Estimates, from a fitted model

# ML-estimated fundamental gap [eV]; ML-estimated thermal conductivity [W/(cm K)]
Bi0.95Y0.05CrO3 = 1.6 0.0200
Ni2KB3O7 = 3.6 0.0490
AgHg2GdS4 = 1.7 0.0058
Bi2GdO4Cl0.97F0.03 = 2.4 0.0191
NdNb2BiO8 = 3.4 0.0136
Mg0.4Zn0.6O = 4.2 0.176
Na0.4Rb0.6PSe2 = 2.0 0.0086
InTiKO4 = 3.8 0.0239
Ni2V2Se7 = 0.21 0.0171
InCa3S4Cl = 3.2 0.0153
CrCs2Se8 = 1.2 0.0052
SmNaO2 = 5.4 0.0415
Pt3As0.2P0.8O5F = 2.1 0.0457
Ag2ZrF2Se1.92S0.08O6 = 3.2 0.0069
HgSe0.37S0.63 = 0.65 0.0079
SnInCsSe4 = 2.1 0.0069
Mg2In0.08Pb0.92 = 0.16 0.0270
HgPrRbSe3 = 2.4 0.0063
RuK2I6 = 1.2 0.0061
Cu2.079Ag0.021Zn1.02Ge0.77Sn0.2Se4 = 1.3 0.0242
Cu0.9Ga0.1P = 1.0 0.054
SnEuTl2S4 = 1.7 0.0066
Sm3MnAlS7 = 2.1 0.0107
Mo2Zn3H2O10 = 3.9 0.0204